Surrogate-model predictions

According to ML-estimated r2SCAN+rVV10, PaAs (100)/Cu2ZnSnSe4 (100) (remark: this method failed a lab check: work of separation) has a W_sep of 1.41 J m-2. At the ML-estimated r2SCAN+rVV10 level, CoGe2 (110)/CuGaSe2 (110) (remark: this method failed a lab check: work of separation) shows a W_sep of 1.09 J m-2. At the ML-estimated r2SCAN+rVV10 level, P4/mmm CoPt(101) on P4/mmm CuAu(110) shows a W_sep of 3.03 J m-2. At the ML-estimated r2SCAN+rVV10 level, C2 Ni5Ge3(110) on P63/mmc Lu(10-11) shows a W_sep of 3.73 J m-2. According to ML-estimated r2SCAN+rVV10, P-62m Pt2Ge(11-21) on P-3m1 Er2O2Se(01-11) (remark: this method failed a lab check: work of separation) has a W_sep of 1.3 J m-2. At the ML-estimated r2SCAN+rVV10 level, YIr2 (110)/TaN (10-11) (P-62m) shows a W_sep of 3.58 J m-2. According to ML-estimated r2SCAN+rVV10, PdGa (111)/Mg (10-10) has a W_sep of 2.5 J m-2. According to ML-estimated r2SCAN+rVV10, LuMg (100)/CdCl2 (0001) (remark: this method failed a lab check: work of separation) has a W_sep of 1.95 J m-2. At the ML-estimated r2SCAN+rVV10 level, LaP (100)/ZnF2 (100) shows a W_sep of 0.87 J m-2. At the ML-estimated r2SCAN+rVV10 level, TiO2 (100) (P42/mnm)/AgYTe2 (100) shows a W_sep of 0.71 J m-2. According to ML-estimated r2SCAN+rVV10, Cu3Sn (100)/Tm (0001) has a W_sep of 2.98 J m-2. According to ML-estimated r2SCAN+rVV10, TaB (001)/Sb (0001) has a W_sep of 1.91 J m-2. At the ML-estimated r2SCAN+rVV10 level, MgGeP2 (001)/CoAsS (010) shows a W_sep of 1.27 J m-2. At the ML-estimated r2SCAN+rVV10 level, Fd-3m LaNi2(100) on Fm-3m NaI(100) (remark: this method failed a lab check: work of separation) shows a W_sep of 0.49 J m-2. At the ML-estimated r2SCAN+rVV10 level, P-3m1 Ag2F(10-10) on Pm-3m TiRu(110) shows a W_sep of 3.01 J m-2. According to ML-estimated r2SCAN+rVV10, Mo5Si3 (110)/CsCl (110) (remark: this method failed a lab check: work of separation) has a W_sep of 0.6 J m-2. At the ML-estimated r2SCAN+rVV10 level, HoMg (100)/Sb (0001) shows a W_sep of 1.85 J m-2. At the ML-estimated r2SCAN+rVV10 level, HfW2 (100)/ZnTe (100) (remark: this method failed a lab check: work of separation) shows a W_sep of 2.39 J m-2. According to ML-estimated r2SCAN+rVV10, Ag (100)/B13C2 (01-15) has a W_sep of 2.17 J m-2. At the ML-estimated r2SCAN+rVV10 level, the corundum-type In2O3 (0001)/Pb (001) interface (remark: this method failed a lab check: a work of adhesion's change between two substrates) shows a W_sep of 1.01 J m-2. According to ML-estimated r2SCAN+rVV10, P63/mmc Mg(0001) on Cmc21 Zn2PN3(100) (remark: this method failed a lab check: work of separation) has a W_sep of 1.3 J m-2. At the ML-estimated r2SCAN+rVV10 level, Fd-3m LuIr2(111) on Pm-3m YAg(111) shows a W_sep of 4.4 J m-2. According to ML-estimated r2SCAN+rVV10, TiSe (10-10)/Ac (111) has a W_sep of 1.62 J m-2. According to ML-estimated r2SCAN+rVV10, SnO (001)/Ba2CaWO6 (110) has a W_sep of 0.4 J m-2.